{"compound": "tetragonal NaSe (sodium diselenide)", "space_group": "I4/mcm", "method": "ML-r2SCAN+rVV10", "elastic constant (C11) [GPa]": 49}
{"compound": "monoclinic Fe3Ti9Sc2Zr7Tm", "space_group": "C2", "method": "ML-r²SCAN", "elastic constant (C11) [GPa]": 149}
{"compound": "monoclinic Bi4Co13Sb2Si2O28", "space_group": "C2/m", "method": "ML-r2SCAN+U", "elastic constant (C11) [GPa]": 177}
{"compound": "tetragonal Rh2HgV5Mn6Ti2", "space_group": "I4/m", "method": "ML-r²SCAN", "elastic constant (C11) [GPa]": 188}
{"compound": "orthorhombic In3Co2Y3", "space_group": "Cmcm", "method": "ML-r²SCAN", "elastic constant (C11) [GPa]": 110}
{"compound": "trigonal AgNiSb2", "space_group": "P-3m1", "method": "ML-r²SCAN", "elastic constant (C11) [GPa]": 132}
{"compound": "rhombohedral Mg3Bi", "space_group": "R-3m", "method": "ML-r2SCAN+rVV10", "elastic constant (C11) [GPa]": 68}
{"compound": "orthorhombic Be3MnNb3", "space_group": "Cmcm", "method": "ML-r²SCAN", "elastic constant (C11) [GPa]": 283}
{"compound": "Y4Mg16Sc3NiSn2", "space_group": "P4/mmm", "method": "ML-r²SCAN", "elastic constant (C11) [GPa]": 83}
{"compound": "orthorhombic Zn2Pd2Ru", "space_group": "Fddd", "method": "ML-r²SCAN", "elastic constant (C11) [GPa]": 247}
{"compound": "Ti10Hg7Mo2W2N14", "space_group": "P-4m2", "method": "ML-r²SCAN", "elastic constant (C11) [GPa]": 365}
{"compound": "triclinic Ga3Br4Cl2F3", "space_group": "P-1", "method": "ML-r²SCAN", "elastic constant (C11) [GPa]": 29}
{"compound": "orthorhombic LuBaLiO3", "space_group": "Cmcm", "method": "ML-r²SCAN", "elastic constant (C11) [GPa]": 193}
{"compound": "trigonal K2PtF6 (potassium hexafluoroplatinate(IV))", "space_group": "P-3m1", "method": "ML-r²SCAN", "elastic constant (C11) [GPa]": 58}
{"compound": "monoclinic Y4TeSe2S", "space_group": "P2/m", "method": "ML-r²SCAN", "elastic constant (C11) [GPa]": 125}
{"compound": "orthorhombic CoPd3Ti", "space_group": "Cmcm", "method": "ML-r²SCAN", "elastic constant (C11) [GPa]": 252}
{"compound": "YMg2InS4", "space_group": "Cm", "method": "ML-r²SCAN", "elastic constant (C11) [GPa]": 82}
{"compound": "triclinic Cs2TeCl6 (cesium hexachlorotellurate)", "space_group": "P-1", "method": "ML-r2SCAN+rVV10", "elastic constant (C11) [GPa]": 21}
{"compound": "LaCu6Ga", "space_group": "I4/mmm", "method": "ML-r²SCAN", "elastic constant (C11) [GPa]": 155}
{"compound": "orthorhombic NbAlPtO6", "space_group": "Pna21", "method": "ML-r²SCAN", "elastic constant (C11) [GPa]": 354}
{"compound": "hexagonal Sn3Pt2VY3", "space_group": "P-62m", "method": "ML-r²SCAN", "elastic constant (C11) [GPa]": 161}
{"compound": "cubic Sn20Mg2Pr", "space_group": "Fd-3m", "method": "ML-r²SCAN", "elastic constant (C11) [GPa]": 72}
{"compound": "orthorhombic Mn3Na5Si2O10", "space_group": "Pmmn", "method": "ML-r2SCAN+U", "elastic constant (C11) [GPa]": 154}
{"compound": "triclinic Bi3Ru", "space_group": "P-1", "method": "ML-r²SCAN", "elastic constant (C11) [GPa]": 72}